YLaFe2O6 (R3) was studied in ML-r²SCAN+U, where its me* along c equals 8 m_e.
Within ML-r²SCAN+U, orthorhombic NiVO2(PO4) (Pbcn, no. 60) is found to have a me* along c of 10 m_e.
orthorhombic CaYAuTe2Se (Cmcm, no. 63) was studied in ML-r²SCAN+rVV10, where its me* along c equals 0.9 m_e.
Within ML-r2SCAN, trigonal strontium magnesium tantalate (Sr3MgTa2O9) (P-3m1, no. 164) is found to have a me* along c of 0.9 m_e.
Within ML-r2SCAN, tetragonal RaLaYCuO6 (I-4, no. 82) is found to have a me* along c of 8 m_e.
Within ML-r²SCAN+rVV10, Fr3ScAs2 (Ibam) is found to have a me* along c of 0.23 m_e.
Within ML-r²SCAN+rVV10, RbSnIBr2 (P4/mmm) is found to have a me* along c of 0.23 m_e.
AgPdGaO4 (Imma) was studied in ML-r2SCAN, where its me* along c equals 0.6 m_e.
trigonal RbB12H12 (P31c, no. 159) was studied in ML-r2SCAN, where its me* along c equals 1.1 m_e.
Within ML-r2SCAN, LiEu4Cu7Mo3O26 (P1) is found to have a me* along c of 11 m_e.
Within ML-r2SCAN, LaSnF5 (C2/c) is found to have a me* along c of 1.2 m_e.
Within ML-r²SCAN+U, In2NaAsOF5 (I4mm) is found to have a me* along c of 2.7 m_e.
Within ML-r²SCAN+rVV10, rhombohedral TlScZr2Se6 (R-3, no. 148) is found to have a me* along c of 4 m_e.
Within ML-r²SCAN+rVV10, CaInAl3Si5O16 (P-1) is found to have a me* along c of 2.1 m_e.
rhombohedral ordered Cs0.5Li0.5Br (R-3m, no. 166) was studied in ML-r²SCAN+rVV10, where its me* along c equals 0.4 m_e.
orthorhombic RbCuGaF6 (Imma, no. 74) was studied in ML-r2SCAN, where its me* along c equals 20 m_e.